## CrMnTeO6 [#102]
ML-HSE06 results
high-frequency polarizability α∞: 13.6 Å³ per formula unit

## WCrErO6 [#163]
ML-HSE06 results
high-frequency polarizability α∞: 14.0 Å³ per formula unit

## SrYCuTe2S [Cmcm]
ML-HSE06 results
high-frequency polarizability α∞: 25.7 Å³ per formula unit

## Np3LaO9 [#12]
ML-HSE06 results
high-frequency polarizability α∞: 25.6 Å³ per formula unit

## La3SrNO8 [#63]
ML-HSE06 results
high-frequency polarizability α∞: 21.0 Å³ per formula unit

## PtTlS3 [#12]
ML-HSE06 results
high-frequency polarizability α∞: 21.6 Å³ per formula unit

## ZrGdAgS4 [#74]
ML-r2SCAN results
high-frequency polarizability α∞: 27.0 Å³ per formula unit

## MnGe2S4 [#62]
ML-r²SCAN and PBEsol+U results
high-frequency polarizability α∞: 27.3 Å³ per formula unit

## GaYCF2 [#189]
ML-HSE06 results
high-frequency polarizability α∞: 8.5 Å³ per formula unit

## Sc5O9B [#36]
ML-r2SCAN results
high-frequency polarizability α∞: 20.4 Å³ per formula unit

## Ag3SbSe3 [#161]
ML-r2SCAN results
high-frequency polarizability α∞: 30.8 Å³ per formula unit

## ZnCsCl3 [#62]
ML-HSE06 results
high-frequency polarizability α∞: 12.6 Å³ per formula unit

## CoZnSi2O6 [#15]
ML-HSE06 results
high-frequency polarizability α∞: 10.6 Å³ per formula unit

## Ba6Mg2Ge2Sb7 [P21/c]
ML-HSE06 results
high-frequency polarizability α∞: 85 Å³ per formula unit

## AgY5Se8 [F-43m]
ML-HSE06 results
high-frequency polarizability α∞: 60.7 Å³ per formula unit

## Ga3ZnCdAs3S2 [#36]
ML-HSE06 results
high-frequency polarizability α∞: 36.7 Å³ per formula unit